Estimated by a model fitted to DFT

a Pt(111)/Nb5Si3(110) stack was studied in ML-predicted r²SCAN+rVV10, where its work of separation equals 5.35 J/m².

Within ML-predicted r²SCAN+rVV10, a BaPd(010)/ScPdSb(110) stack (remark: this method failed a lab check: work of separation) is found to have a work of separation of 1.31 J/m².